Estimates, from a fitted model

For each compound: ML-estimated elastic constant C44 [GPa]; ML-estimated volume per atom [Å³/atom]
Ni$_{3.04}$Al$_{0.616}$In$_{0.264}$Cl$_{0.08}$ 100, 11.9
Mn$_4$Ge$_7$ 51, 14.9
Pb6Fe6H4S2O29 36, 12.2
ZnCu$_3$ 80, 12.3
CdZn$_2$ 28, 17.3
YbO$_{12}$ 6.9, 15.3
Be$_{0.17}$Mg$_{0.83}$O 140, 9.0
CaH$_{0.06}$BrF$_{0.94}$ 21, 20